Surrogate-model predictions

| Formula | System | Method | Remark | E(-3/-5) − E_VBM [eV] |
|---|---|---|---|---|
| monoclinic HfO2 | complex of Y substituting for Hf and a V_Hf vacancy | ML-HSE06 | shallow levels aren't counted | 2.42 |